Estimates from a network trained on simulations for possibly hypothetical materials (not calculations):

cubic CdS(100) with a δ-NbN(100) overlayer
functional: ML-r²SCAN+rVV10 with HSE06 band edges
remark: this method failed a lab check
φBn: -0.07 eV

Lu₂Si₂O₇(110) with a Na(110) overlayer
functional: ML-r²SCAN+rVV10 with HSE06 band edges
remark: this method failed a lab check
φBn: 1.18 eV

YCuS₂(100) with an IrGe(001) overlayer
functional: ML-r²SCAN+rVV10 with HSE06 band edges
remark: this method failed a lab check
φBn: 1.20 eV

cubic C(111) with a LaMg(111) overlayer
functional: ML-r²SCAN+rVV10 with HSE06 band edges
remark: this method failed a lab check
φBn: 4.00 eV

AlInN₂(100) [wurtzite (11-20)] with a PrCd(110) overlayer
functional: ML-r²SCAN+rVV10 with HSE06 band edges
remark: this method failed a lab check; 4f levels left out
φBn: 0.75 eV

B₆As(101̄1) with a TiC(100) overlayer
functional: ML-r²SCAN+rVV10 with HSE06 band edges
remark: this method failed a lab check
φBn: 1.48 eV

K₂PtCl₆(110) with a Nb₂C(011) overlayer
functional: ML-r²SCAN+rVV10 with HSE06 band edges
remark: this method failed a lab check
φBn: 0.35 eV

NaRhO₂(0001) with an YNi₂(111) overlayer
functional: ML-r²SCAN+rVV10 with HSE06 band edges
remark: this method failed a lab check
φBn: 0.95 eV

ZnSb(100) with a LaB₆(111) overlayer, lattice match 3
functional: ML-r²SCAN+rVV10 with HSE06 band edges
remark: this method failed a lab check
φBn: 0.48 eV

BeSiN₂(010) with an IrO₂(100) overlayer
functional: ML-r²SCAN+rVV10 with HSE06 band edges
remark: this method failed a lab check
φBn: 4.33 eV

cubic ZnS(100) with a Mo₂N(001) overlayer
functional: ML-r²SCAN+rVV10 with HSE06 band edges
remark: this method failed a lab check
φBn: 1.45 eV

C2/m NbTe2(20-1) on F-43m ZnS(111)A
functional: ML-r²SCAN+rVV10 with HSE06 band edges
remark: this method failed a lab check
φBn: 2.61 eV

I4/mcm TiSb2(101) on R-3m YOF(0001)
functional: ML-r²SCAN+rVV10 with HSE06 band edges
remark: this method failed a lab check
φBn: 2.30 eV

Fm-3m VN(100) on Fm-3m YN(100)
functional: ML-r²SCAN+rVV10 with HSE06 band edges
remark: this method failed a lab check
φBn: -0.10 eV

Mg₃P₂(110) with a ScPd₃(110) overlayer
functional: ML-r²SCAN+rVV10 with HSE06 band edges
remark: this method failed a lab check
φBn: 0.66 eV

Fm-3m Pt(110) on Fd-3m Ba2Hf2O7(110)
functional: ML-r²SCAN+rVV10 with HSE06 band edges
remark: this method failed a lab check
φBn: 1.25 eV

6H SiC(101̄0) with a Nb₅B₆(010) overlayer
functional: ML-r²SCAN+rVV10 with HSE06 band edges
remark: this method failed a lab check
φBn: 1.40 eV

Cmcm Hf3AlN(001) on P-6m2 InSe(0001)
functional: ML-r²SCAN+rVV10 with HSE06 band edges
remark: this method failed a lab check
φBn: 0.66 eV

SrSnO₃(001) with a TmTl(100) overlayer
functional: ML-r²SCAN+rVV10 with HSE06 band edges
remark: this method failed a lab check; 4f levels left out
φBn: -0.32 eV

AlGaAs₂(100) [zincblende (110)] with a Ti₉Se₂(010) overlayer, lattice match 2
functional: ML-r²SCAN+rVV10 with HSE06 band edges
remark: this method failed a lab check
φBn: 0.77 eV

ScAlO₃(100) with a TiC(100) overlayer
functional: ML-r²SCAN+rVV10 with HSE06 band edges
remark: this method failed a lab check
φBn: 2.84 eV

Cmcm TaB(001) on P-3m1 CaI2(0001)
functional: ML-r²SCAN+rVV10 with HSE06 band edges
remark: this method failed a lab check
φBn: 0.55 eV

In₄Sn₃O₁₂(001) with a tetragonal MoO₂(100) overlayer
functional: ML-r²SCAN+rVV10 with HSE06 band edges
remark: this method failed a lab check
φBn: -0.28 eV

Sr₃GeO(010) with a HfTe₃(001) overlayer
functional: ML-r²SCAN+rVV10 with HSE06 band edges
remark: this method failed a lab check
φBn: 0.82 eV

BaI₂(100) with a Ni₃Ge(111) overlayer
functional: ML-r²SCAN+rVV10 with HSE06 band edges
remark: this method failed a lab check
φBn: 1.60 eV

Bi₂O₂Se(103) with a ScNi₂(110) overlayer
functional: ML-r²SCAN+rVV10 with HSE06 band edges
remark: this method failed a lab check
φBn: -0.48 eV

P42/mnm MoO2(100) on C2/c Al2Ge2O7(11-1)
functional: ML-r²SCAN+rVV10 with HSE06 band edges
remark: this method failed a lab check
φBn: 2.38 eV

Ga₂AsP(001) [zincblende (100)] with a Mo₃Si(110) overlayer
functional: ML-r²SCAN+rVV10 with HSE06 band edges
remark: this method failed a lab check
φBn: 1.12 eV

LiNbO₂(0001) with a Li(110) overlayer
functional: ML-r²SCAN+rVV10 with HSE06 band edges
remark: this method failed a lab check
φBn: 1.32 eV

ZnGa₂O₄(100) with a Hf(0001) overlayer
functional: ML-r²SCAN+rVV10 with HSE06 band edges
remark: this method failed a lab check
φBn: 0.24 eV

MgSc₂S₄(110) with a hexagonal HfN(112̄0) overlayer
functional: ML-r²SCAN+rVV10 with HSE06 band edges
remark: this method failed a lab check
φBn: 0.68 eV

P42/mnm MoO2(100) on P21/c As2Se3(010)
functional: ML-r²SCAN+rVV10 with HSE06 band edges
remark: this method failed a lab check
φBn: 1.64 eV